Approximate values: calculated results with some random noise added.

At the approximate HSE06 level, the association energy (positive if bound) for neutral pair from neutral constituents for the Al–H complex (Al(Si)–Hᵢ) in beta-N₄Si₃ is 4.00 eV.
For reference, the approximate HSE06 E_CBM - E(0/-2) for Be on Ga's site next to a vacancy of As in zinc-blende GaAs (F-43m) (remark: the host may rearrange around Be_Ga–v_As(-2)) is about 0.4 eV.
In the case of amorphous Mg0.7Ga0.3O1.15 on 3C-SiC (remark: a learned potential made the glass; this method failed its lab check), the valence band offset (VBO, hole barrier) from approximate r²SCAN with hybrid band edges is 1.81 eV.
Here the ideal work of separation for the Ca₃AsN(100)/KI(110) interface is given by approximate r²SCAN+rVV10 as about 0.7 J m⁻².
In the case of the S-doped Cu Σ9(221) grain boundary (S replacing Cu at the open site), the grain boundary segregation energy per defect from approximate r²SCAN is -0.68 eV.
